Crystal  Space group  Theory  mh* (DOS) [m_0]
K8Si15H28C15O2  P4mm  ML-r2SCAN+rVV10  4.0
K2Ti3CuWO10  Pc  ML-r2SCAN+U  10.1
CsBaRhH₆  F4̄3m  ML-DFT-r2SCAN  39.0
Ba2NiAlN3  P21/c  ML-r2SCAN+rVV10  6.1